Estimated by a model fitted to DFT

Q: What does ML-predicted r2SCAN+rVV10 give for tetragonal copper gallium sulfide (110) grown on cubic indium antimonide (110)?
A: The work of separation is 0.35 J/m^2.

Task: estimate the ML-predicted r2SCAN+rVV10 result for fluorite-type PtIn2 (111) grown on cubic lithium antimonide (111) (remark: this method failed a lab check: work of separation).
Answer: work of separation 1.34 J/m^2

Task: estimate the ML-predicted r2SCAN+rVV10 result for cubic LaNi2 (110) grown on orthorhombic copper germanium telluride (010).
Answer: work of separation 2.39 J/m^2

Task: estimate the ML-predicted r2SCAN+rVV10 result for antifluorite dirhodium phosphide (111) grown on α-BaCu2S2 (101) (remark: this method failed a lab check: work of separation).
Answer: work of separation 1.48 J/m^2

Task: estimate the ML-predicted r2SCAN+rVV10 result for the rock salt-structured barium oxide (001)/lanthanum (001) interface (remark: this method failed a lab check: a work of adhesion's change between two substrates).
Answer: work of separation 0.99 J/m^2

Task: estimate the ML-predicted r2SCAN+rVV10 result for tetragonal CuAu (110) grown on cubic TiIr3 (111).
Answer: work of separation 3.64 J/m^2

Task: estimate the ML-predicted r2SCAN+rVV10 result for hexagonal pentatitanium trisilicide (10-11) grown on xenotime terbium phosphate (100) (remark: this method failed a lab check: work of separation).
Answer: work of separation 1.47 J/m^2

Task: estimate the ML-predicted r2SCAN+rVV10 result for hexagonal strontium (10-10) grown on B20 PdGa (100).
Answer: work of separation 1.93 J/m^2

Q: What does ML-predicted r2SCAN+rVV10 give for I4/mmm ZrAl3(001) on Fd-3m Pd13Te3(100)?
A: The work of separation is 4.36 J/m^2.

Task: estimate the ML-predicted r2SCAN+rVV10 result for hexagonal Zr5Al3C (0001) grown on Mn5Si3-type Y5Si3 (0001).
Answer: work of separation 2.69 J/m^2

Task: estimate the ML-predicted r2SCAN+rVV10 result for tetragonal Mo5Ge3 (110) grown on rock-salt neodymium antimonide (100).
Answer: work of separation 1.94 J/m^2

Task: estimate the ML-predicted r2SCAN+rVV10 result for P63/mmc Zr(0001) on R-3m Sr3V2O8(0001) (remark: this method failed a lab check: work of separation).
Answer: work of separation 1.71 J/m^2

Task: estimate the ML-predicted r2SCAN+rVV10 result for tetragonal Zr3Te (110) grown on cubic Mo3Ga (110).
Answer: work of separation 4.73 J/m^2

Q: What does ML-predicted r2SCAN+rVV10 give for CrB-type tantalum monoboride (111) grown on rock-salt neodymium antimonide (100)?
A: The work of separation is 2.11 J/m^2.

Q: What does ML-predicted r2SCAN+rVV10 give for hcp osmium (10-11) grown on sulvanite-type copper vanadium selenide (100) (remark: this method failed a lab check: work of separation)?
A: The work of separation is 1.84 J/m^2.

Q: What does ML-predicted r2SCAN+rVV10 give for cubic iron(II,III) oxide (111) grown on orthorhombic CsCuO (010) (remark: this method failed a lab check: work of separation)?
A: The work of separation is 0.84 J/m^2.

Task: estimate the ML-predicted r2SCAN+rVV10 result for delafossite PtCoO2 (01-12) grown on CsCl-type LiTl (110).
Answer: work of separation 2.25 J/m^2

Q: What does ML-predicted r2SCAN+rVV10 give for L21 Co2FeAl (110) grown on tetragonal bismuth oxyselenide (112) (remark: this method failed a lab check: work of separation)?
A: The work of separation is 1.4 J/m^2.

Q: What does ML-predicted r2SCAN+rVV10 give for cubic HfRu (110) grown on orthorhombic bismuth metasilicate (100) (remark: this method failed a lab check: work of separation)?
A: The work of separation is 3.42 J/m^2.

Task: estimate the ML-predicted r2SCAN+rVV10 result for C15 HfMo2 (111) grown on hexagonal tungsten disulfide (0001) (remark: this method failed a lab check: work of separation).
Answer: work of separation 1.95 J/m^2

Task: estimate the ML-predicted r2SCAN+rVV10 result for Pm-3m HfIr3(111) on C2/m NbSb2(10-1).
Answer: work of separation 2.55 J/m^2

Q: What does ML-predicted r2SCAN+rVV10 give for P-6m2 NbN(10-10) on P63/mmc Ti(10-11)?
A: The work of separation is 4.55 J/m^2.

Q: What does ML-predicted r2SCAN+rVV10 give for rhombohedral NaRhO2 (10-14) grown on monoclinic magnesium metavanadate (001)?
A: The work of separation is 1.26 J/m^2.

Task: estimate the ML-predicted r2SCAN+rVV10 result for the ζ-Fe2N-structured divanadium carbide (111)/lead (001) interface (remark: this method has passed no lab check, and failed one on pairs that react).
Answer: work of separation 1.97 J/m^2

Q: What does ML-predicted r2SCAN+rVV10 give for hexagonal rhenium (10-11) grown on hexagonal thulium (10-11)?
A: The work of separation is 3.99 J/m^2.

Task: estimate the ML-predicted r2SCAN+rVV10 result for orthorhombic Cu3Sn (001) grown on cubic thorium mononitride (111).
Answer: work of separation 2.64 J/m^2

Q: What does ML-predicted r2SCAN+rVV10 give for bcc niobium (100) grown on monoclinic tantalum triselenide (10-1)?
A: The work of separation is 2.68 J/m^2.

Q: What does ML-predicted r2SCAN+rVV10 give for R-3m RbSmSe2(10-14) on P3121 B2O3(01-11)?
A: The work of separation is 0.46 J/m^2.

Task: estimate the ML-predicted r2SCAN+rVV10 result for orthorhombic ScAlN2 (110) [wurtzite (10-10)] grown on cubic rubidium germanium iodide (110).
Answer: work of separation 1.15 J/m^2

Task: estimate the ML-predicted r2SCAN+rVV10 result for cubic calcium (111) grown on orthorhombic strontium carbonate (001) (remark: this method failed a lab check: work of separation).
Answer: work of separation 0.68 J/m^2

Q: What does ML-predicted r2SCAN+rVV10 give for fcc copper (110) grown on rhombohedral RbTmS2 (10-14) (remark: this method failed a lab check: work of separation)?
A: The work of separation is 1.19 J/m^2.

Q: What does ML-predicted r2SCAN+rVV10 give for I-42m V3S(101) on P63/mmc Na3Sb(10-10) (remark: this method failed a lab check: work of separation)?
A: The work of separation is 1.13 J/m^2.